This document contains no calculations or measurements, only machine-learned estimates of what each named method would give. Some random noise has been added.

The predicted binding energy (neutral pair relative to its separate neutral parts, positive if bound) for the nearest-neighbour pair of an extra Au atom between lattice sites and a substitutional Cu atom in germanium, using ML-predicted HSE06, is 2.01 eV.
Using ML-predicted HSE06, we find that the neutral-state binding energy for a substitutional Zn atom and Al on the Si sublattice on neighbouring sites in silicon is 0.5 eV.
Method: ML-predicted HSE06; property: defect binding energy (pair and separate parts all uncharged, positive means bound); structure: N at an interstitial site and one B atom in place of a host Si atom side by side in SiGe, ordered as zinc blende (the real alloy is random); value: 1.4 eV.
[ML-predicted HSE06] The neutral-pair binding energy for the nearest-neighbour pair of the O_i defect and substitutional Br on the Si site in SiGe, ordered as zinc blende (the real alloy is random) is 0.94 eV.
The table lists the ML-predicted HSE06 pair binding strength (energy by which the neutral pair lies below its separate neutral constituents) for one Li atom in an interstitial position immediately neighbouring substitutional Zn in silicon as about 1.9 eV.
ML-predicted HSE06 | a single W atom replacing Ge as a nearest neighbour of P occupying one Ge site in SiGe (remark: all defects neutral) | binding energy | 0.92 eV
